- Rb2Hg3Te4 [Pbcn], Te vacancy: ML-r2SCAN with HSE06 band edges (remark: further charges may be stable) transition level above valence band (0/-1) 1.4 eV
- Hf3B3CoGa2 [P-62m]: ML-r²SCAN predicted band gap 0.0 eV
- BaBiFeHfO6 [Pmc21]: ML-r2SCAN+U bulk modulus 118 GPa
- RuAl contact on Ge(001): ML-r2SCAN with HSE06 band edges (remark: this method failed a lab check) electron barrier 0.7 eV
- film of Pd(111) on ZnO(11−20): ML-r2SCAN+rVV10 with HSE06 band edges electron barrier 0.6 eV
- AgZnPS4 [I-4]: ML-r²SCAN mean electron mass 1.2 electron masses
- film of crystalline RhPt on HfO2, with 4.5 O/nm² at the interface: ML-r²SCAN (remark: a learned potential made the glass; this method failed a lab check) effective work function 5.9 eV
- Y3Cu3Sb4 [I-43d], Mg_Cu: ML-r2SCAN with HSE06 band edges (remark: further charges may be stable) transition level above valence band (+1/0) 0.6 eV
- PtSi2As4 [P-1]: ML-r2SCAN+rVV10 mean electron mass 0.3 electron masses
- Si9Sn4Pb8(111) [P-4c2]: ML-r²SCAN work function 4.2 eV
- Cd2Hg3Se4S(3-10) [P1]: ML-r2SCAN+rVV10 surface energy 0.4 J/m²
- a-SiO2/a-HfO2 interface with Gd–La oxide interlayer (cation ratio 75:25): ML-r²SCAN (remark: a learned potential made the glass; this method failed a lab check; the HfO2 is largely crystalline) threshold shift -0.51 V
- a-SiSeS (atomic ratio Si:Se:S = 7:26:67): ML-r2SCAN+D3 (remark: a learned potential made the glass) formation energy -0.1 eV/atom
- InO0.91N0.39 gate dielectric on 4H-SiC: ML-r2SCAN with hybrid band edges (remark: a learned potential made the glass; this method failed a lab check) electron barrier -1.8 eV
- P-3m1 Sb2Te(0001) on R-3m CaCN2(11-20): ML-r2SCAN+rVV10 (remark: this method failed a lab check) work of separation 0.3 J/m²
- a-Si–Ta–Ti–O (18 at.% Si, 10.7 at.% Ta, 2.8 at.% Ti and 68.5 at.% O): ML-r²SCAN (remark: a learned potential made the glass) formation energy -2.9 eV/atom
- TlGeSe3 [Pbca]: ML-r2SCAN and r2SCAN+rVV10 electronic permittivity 8
- Eu8Y24Ni3Pt [I4mm]: ML-r2SCAN+rVV10 bulk modulus 36 GPa
- K2NaMo3I3O18 [P-1]: ML-HSE06 predicted band gap 4.1 eV
- C [P63/mmc], dilute-limit Ge incorporation: ML-r2SCAN+rVV10 heat of solution from its element 6.0 eV
- CdSiAs2(110) [I-42d]: ML-r²SCAN ionization potential 5.4 eV
- C3N4 [Fd-3m]: ML-r²SCAN electronic permittivity by r2SCAN 3.7
- In2BaO4 [C2/m]: ML-HSE06 predicted band gap 3.2 eV
- Nd5In8GaCu2Ir3 [P-31m]: ML-r²SCAN plasma frequency 3.0 eV
- NaGeTe2 [C2/c]: ML-HSE06 electronic permittivity 7.6
- Sr4LaYMg18 [R-3m]: ML-r²SCAN shear modulus 20 GPa
- AlAs0.1875Sb0.8125/In0.75Al0.25As0.5P0.5, pseudomorphic on InP(110): ML-HSE06 + SOC (remark: this method failed a lab check) hole barrier from the first layer into the second 0.7 eV
- Rb2SrCo2O6 [I4/mmm]: ML-r²SCAN predicted band gap 0.0 eV
- P63/mmc Ru(10-11) on Pbcn BiVO4(010): ML-r2SCAN+rVV10 (remark: this method failed a lab check) work of separation 1.5 J/m²
- Hf4AsPN2 [P-6m2]: ML-r²SCAN energy of formation -1.5 eV per atom
- TiVW14 [Cmmm]: ML-r²SCAN energy of formation 0.0 eV per atom
- Si0.09375Ge0.90625/In0.25Al0.75As0.5625Sb0.4375, pseudomorphic on InAs(001): ML-HSE06 + SOC (remark: this method failed a lab check) electron barrier from the first layer into the second 0.9 eV